ML estimates (not first-principles results)

1. a-Y₀.₈Ti₀.₂O₀.₉₇N₀.₄₂/GaN: ML-r2SCAN with hybrid band edges (remark: a learned potential made the glass; this method failed a lab check) ΔEc (Y₀.₈Ti₀.₂O₀.₉₇N₀.₄₂ relative to GaN) 1.00 eV
2. a-Sm₀.₉Zr₀.₁O₁.₅₅/single-layer MoS₂: ML-r2SCAN with hybrid band edges (remark: a learned potential made the glass; this method failed a lab check; 4f levels left out) ΔEc (Sm₀.₉Zr₀.₁O₁.₅₅ relative to MoS₂) 3.27 eV
3. a-Ti₀.₇Be₀.₃O₁.₇/GaP: ML-r2SCAN with hybrid band edges (remark: a learned potential made the glass; this method failed a lab check) ΔEc (Ti₀.₇Be₀.₃O₁.₇ relative to GaP) 0.24 eV
4. a-Ga₀.₈Nb₀.₂O₁.₇/4H-SiC: ML-r2SCAN with hybrid band edges (remark: a learned potential made the glass; this method failed a lab check) ΔEc (Ga₀.₈Nb₀.₂O₁.₇ relative to 4H-SiC) -0.25 eV
5. a-Nd₂O₃/Si: ML-r2SCAN with hybrid band edges (remark: a learned potential made the glass; this method failed a lab check; 4f levels left out) ΔEc (Nd₂O₃ relative to Si) 1.56 eV
6. a-Ga₀.₇Sc₀.₃O₁.₅/InGaSb₂: ML-r2SCAN with hybrid band edges (remark: a learned potential made the glass; this method failed a lab check) ΔEc (Ga₀.₇Sc₀.₃O₁.₅ relative to InGaSb₂) 1.50 eV
7. a-Al₀.₇Si₀.₃ON₀.₄₃/Ga₂AsP: ML-r2SCAN with hybrid band edges (remark: a learned potential made the glass; this method failed a lab check) ΔEc (Al₀.₇Si₀.₃O₁N₀.₄₃ relative to Ga₂AsP) 2.02 eV
8. a-B₀.₈Hf₀.₂O₁.₆/GaN: ML-r2SCAN with hybrid band edges (remark: a learned potential made the glass; this method failed a lab check) ΔEc (B₀.₈Hf₀.₂O₁.₆ relative to GaN) 3.85 eV